Machine-learning estimates, not calculations

crystal, case, functional, remark, trap level Et − Ev (-/2-) [eV]
monoclinic ZrO2, cadmium–beryllium complex (Cd_Zr–Be_Zr), ML-predicted HSE06, shallow levels aren't counted, 1.51